Neural-network predictions for known or invented materials (not first-principles results):

Ca₂Pd₃AgAs₄ (calcium palladium silver arsenide) in P4̄m2 was studied in ML-r2SCAN meta-GGA, where its plasma energy equals 3.92 eV. Within ML-r2SCAN meta-GGA, a Co/ZnS(001) Schottky contact is found to have a specific interface energy γ_i of 2.10 J/m^2. Within ML-r2SCAN+rVV10, RbNa₂Ag₃P₂ (rubidium sodium silver phosphide) in C2/c is found to have a modulus of rigidity of 17.4 GPa. amorphous Al52Si40Sc8 oxide was studied in an ML model of a learned potential, where its specific mass equals 2.64 g/cc.